Estimated by a model fitted to DFT

ML-estimated HSE06 gives nitrogen incorporated on the oxygen sublattice adjacent to iodine incorporated on the oxygen sublattice in polar orthorhombic HfO2 (Pca2_1, orthorhombic) (remark: shallow levels aren't counted) a (4+/2+) thermodynamic transition level above the valence band edge of 1.43 eV.